Surrogate-model predictions

| Crystal | Symmetry | Case | Functional | Result |
|---|---|---|---|---|
| cubic scandium oxide | Ia3̄, cubic | vacancy-Cu pair (V_Sc–Cuᵢ) | ML-HSE06 hybrid DFT | pairing energy (neutral pair from neutral constituents, energy released on pairing) 7.26 eV |
| zinc-blende Si₀.₅Ge₀.₅ | F4̄3m, cubic | Mg-H pair (Mg_Ge–Hᵢ), long-range-ordered alloy | ML-predicted HSE06 hybrid DFT | pairing energy (Mg_Ge⁻² + Hᵢ⁺¹ -> (Mg_Ge–Hᵢ)⁻¹, energy released on pairing) 1.35 eV |
| monoclinic HfO2 | P21/c | Mg on Hf's site next to interstitial O | surrogate HSE06 hybrid DFT | pairing energy (Fermi level at the host's own trapped hole's level, energy released on pairing) -0.01 eV |
| gallium nitride | - | Be-Si pair (Be_Ga–Si_N) | ML-estimated HSE06 hybrid DFT | pairing energy (EF = Ev + Eg/2, energy released on pairing) 0.76 eV |
| zinc-blende ZnS | - | Hf-Sc pair (Hf_Zn–Sc_Zn) | ML-predicted HSE06 hybrid DFT | pairing energy (n-type limit, EF = Ec, energy released on pairing) 0.32 eV |
| rhombohedral lanthanum aluminate | - | La-Cu pair (La_O–Cuᵢ) | estimated HSE06 hybrid DFT | pairing energy (neutral pair from neutral constituents, energy released on pairing) 1.09 eV |
| zinc oxide | - | N-Mn pair (N_O–Mnᵢ) | surrogate HSE06 hybrid DFT | pairing energy (N_O⁻¹ + Mnᵢ⁺² -> (N_O–Mnᵢ)⁺¹, energy released on pairing) 1.88 eV |
| monoclinic zirconia | - | Sc-Zr pair (Sc_Zr–Zrᵢ) | estimated HSE06 hybrid DFT | pairing energy (Sc_Zr⁻¹ + Zrᵢ⁺² -> (Sc_Zr–Zrᵢ)⁺¹, energy released on pairing) 0.85 eV |